Estimates from a network trained on simulations

| Compound | Space group | System | Functional | Remark | (0/-1) charge transition level above the VBM [eV] |
|---|---|---|---|---|---|
| La$_{15}$YSc$_{2}$N$_{18}$ | P$\bar{4}$2$_{1}$m | Mg substituting for Sc (Mg$_\text{Sc}$) | ML-DFT-HSE06 | further charges may be stable | 0.09 |
| Al4SiO8 | C2/m | Pd on Si's site | ML-r²SCAN with HSE06 band edges | further charges may be stable | 3.41 |
| CaGa$_{2}$O$_{4}$ | P2$_{1}$/c | Li substituting for Ca (Li$_\text{Ca}$) | ML-DFT-HSE06 | further charges may be stable | 1.07 |
| orthorhombic Ag₂ThF₆ | Immm | point defect Cu(Ag) | ML-DD-RSH-CAM | further charges may be stable | 6.36 |
| SiS$_{2}$ | P2$_{1}$/c | Sb substituting for Si (Sb$_\text{Si}$) | ML-r²SCAN with HSE06 band edges | further charges may be stable | 2.17 |
| W$_{2}$MoSe$_{6}$ | P$\bar{6}$m2 | Ni substituting for W (Ni$_\text{W}$) | ML-r²SCAN+rVV10 with HSE06 band edges | further charges may be stable | 0.75 |
| Mg$_{5}$(BO$_{3}$)$_{3}$F | C2/c | B on the F site (B$_\text{F}$) | ML-DD-RSH-CAM | further charges may be stable | 6.06 |
| Cd$_{7}$ZnTe$_{8}$ | F$\bar{4}$3m | Sb substituting for Te (Sb$_\text{Te}$) | ML-DFT-HSE06 | further charges may be stable | 0.40 |
| post-aragonite BaCO$_{3}$ | - | K substituting for Ba (K$_\text{Ba}$) | ML-DD-RSH-CAM | further charges may be stable | 1.78 |
| CsHF$_{2}$ | I4/mcm | vacant H site (Va$_\text{H}$) | ML-r²SCAN with HSE06 band edges | further charges may be stable | 3.49 |
| Li$_{6}$NCl$_{3}$ | Ibca | Cl self-interstitial (Cl$_\text{i}$) | ML-DFT-HSE06 | further charges may be stable | 1.30 |
| Gd6LuAlS12 | Pm-3m | interstitial Al | ML-r²SCAN with HSE06 band edges | further charges may be stable | 2.30 |